Rough figures, taken from calculations and perturbed at random

Task: estimate the approximate hybrid DFT (HSE06) result for P on Si's site next to interstitial C in 4H-SiC in P63mc.
Answer: binding energy (positive if they attract) (Fermi level at the valence band's top) -1.15 eV

Q: What does approximate hybrid DFT (HSE06) give for the Al_{B}–B_{N} center in h-BN (remark: B_N(+1) may not be converged)?
A: The binding energy (positive if they attract) (Al_B(0) + B_N(+1) + h⁺ → Al_B–B_N(+2)) is 2.64 eV.

Task: estimate the approximate hybrid DFT (HSE06) result for the Mg_{Hf}–W_{Hf} center in ordered Hf0.5Zr0.5O2 in Pc (ordered alloy) (remark: some electrons of Mg_Hf–W_Hf(-6) may be the host's own; Mg_Hf–W_Hf(-6) may not be converged; some electrons of W_Hf(-4) may be the host's own).
Answer: binding energy (positive if they attract) (Mg_Hf(-2) + W_Hf(-4) → Mg_Hf–W_Hf(-6)) -1.11 eV

Task: estimate the approximate hybrid DFT (HSE06) result for the V_{Be}–V_{O} center in bromellite (BeO).
Answer: binding energy (positive if they attract) (Fermi level at the valence band's top) 0.34 eV

Task: estimate the approximate hybrid DFT (HSE06) result for the Mn_{Ga}–H_{i} center in wurtzite GaN in P63mc.
Answer: binding energy (positive if they attract) (Fermi level at the valence band's top) -0.45 eV

Task: estimate the approximate hybrid DFT (HSE06) result for the Ba_{Hf}–Nb_{Hf} center in monoclinic HfO2 in P21/c (remark: the host may rearrange around Ba_Hf(0)).
Answer: binding energy (positive if they attract) (between neutral defects) 2.97 eV

Q: What does approximate hybrid DFT (HSE06) give for the F_{O}–La_{Al} center in alpha-Al2O3 in R-3c (remark: the host may rearrange around F_O–La_Al(+3))?
A: The binding energy (positive if they attract) (F_O(+1) + La_Al(+2) → F_O–La_Al(+3)) is -0.13 eV.

Q: What does approximate hybrid DFT (HSE06) give for the Cl_{O}–Na_{Zn} center in B4 ZnO (remark: a level of Na_Zn may be missing)?
A: The binding energy (positive if they attract) (Cl_O(+1) + Na_Zn(-1) → Cl_O–Na_Zn(0)) is 0.08 eV.